A fitted model's guesses for possibly hypothetical materials

[ML-r²SCAN] Ni₃Ga₂Al intermetallic (P2₁2₁2₁): localized surface plasmon resonance quality factor −ε1/ε2 at 633 nm = 0.14
[ML-r²SCAN] La₆ScAl₄Ni₅Pd₃ (P2₁/m): localized surface plasmon resonance quality factor −ε1/ε2 at 633 nm = 0.09
[ML-r²SCAN] Ca₃Ag₄Mn₄ intermetallic (I-43m): localized surface plasmon resonance quality factor −ε1/ε2 at 633 nm = 0.60
[ML-r²SCAN] TmWSi (Pnma): localized surface plasmon resonance quality factor −ε1/ε2 at 633 nm = 0.00
[ML-r²SCAN] LaSc2Au (P4/mmm): localized surface plasmon resonance quality factor −ε1/ε2 at 633 nm = 0.28
[ML-r²SCAN] FeCoAl₃ intermetallic (R3m): localized surface plasmon resonance quality factor −ε1/ε2 at 633 nm = 0.05
[ML-r²SCAN] Y₁₆Mg₃Ir₄Al intermetallic (R3m): localized surface plasmon resonance quality factor −ε1/ε2 at 633 nm = 0.09
[ML-r²SCAN] Nd₆CrGa₁₇Co₂Cu₆ (C2/m): localized surface plasmon resonance quality factor −ε1/ε2 at 633 nm = 0.06